Approximate values: calculated results with some random noise added.

Going by approximate HSE06, the change in the band offsets of Al0.5Ga0.5As relative to GaAs for Al0.5Ga0.5As on (001) GaAs with Bi substitution for As at the interface (1.56 × 10¹⁴ atoms per square centimeter) should be about 0.00 eV.
Based on approximate HSE06, the relative energy (As site in bulk-like GaAs vs. main interface site) for Sb substituting for As or P at the In0.5Ga0.5P/GaAs(001) interface (1.56 × 10¹⁴ atoms per square centimeter) is estimated at about -0.03 eV.
Entry for the I4/mmm Dy2O2Te(103)/P4mm BaTiO3(110) heterojunction (remark: 4f levels left out): approximate r²SCAN+rVV10 with HSE06 band edges conduction band offset (film relative to the substrate) = 1.5 eV.
System: Al0.5Ga0.5As on (001) GaAs with Bi substitution for As at the interface (0.78 × 10¹⁴ atoms per square centimeter); functional: approximate r2SCAN; segregation energy from bulk Al0.5Ga0.5As: -0.18 eV.
Question: For substitutional N on Ge or Si sites at the Si0.5Ge0.5/Si(111) interface (1.95 × 10¹⁴ atoms per square centimeter) (remark: another sort of site lies lower; the alloy is an ordered stand-in), what is the impurity energy in bulk Si0.5Ge0.5 relative to bulk silicon in approximate r2SCAN? Answer: 0.14 eV.
The approximate r²SCAN+rVV10 value of the work of separation for Pnma PbBr2(001) on R-3m RbLaO2(10-14) is about 0.90 J/m².
The entry for P-6m2 TaN(11-20)/P-3m1 ZrS2(0001) (remark: this method failed a lab check: a barrier's change between two metals on one substrate) records the approximate r²SCAN+rVV10 with HSE06 band edges barrier height Φ_Bn as 0.3 eV.
